Estimated by a model fitted to DFT

ML-HSE06 run on In0.5Ga0.5As, with In and Ga in alternate (001) planes (the real alloy is mostly random), Re on Ga's site next to Sn on Ga's site finished: binding energy (positive if they attract) (Re_Ga(0) + Sn_Ga(+1) → Re_Ga–Sn_Ga(+1)) = 0.04 eV
surrogate HSE06 run on beta-Ga2O3, nearest-neighbor pair of a Ti_Ga substitution and Mo at a Ga site (remark: shallow levels aren't counted) finished: charge transition level (+3/+2) below the conduction band minimum = 2.49 eV